Estimates, from a fitted model

compound | ML-estimated volume per atom [Å³]
KYbSn4Se7, 27.8
Al$_{17}$H$_{17}$S$_2$, 13.13
NaC$_2$O$_3$N$_4$H$_9$Se, 10.51
Ba$_{0.33}$Sr$_{0.67}$ZrO$_3$, 14.15
Co$_{10}$Sr$_9$Si$_{10}$, 21.7
Pmna NaTe3I, 35.7
SnEuAs, 27.8
Co$_3$RbH$_5$N$_5$, 11.45
GdNa$_7$Nd$_2$O$_8$, 14.87
NaC2N2Au, 18.28
Rb4PbAuBr9, 36.1
PPrCuSe$_3$, 23.4
FeCaSbP$_2$S$_7$, 22.4
SmCs$_9$Te$_6$, 50.7
Co$_2$VIO$_7$, 12.96
NaP$_2$H$_{12}$Hf$_3$BrO$_8$, 11.77